{"formula": "Ba₂SrLa₂Sn₂", "sg": "Immm, orthorhombic", "xc": "ML-r²SCAN", "absorption cross section per unit volume of a small sphere in water from 400 to 700 nm [μm²/μm³]": 18}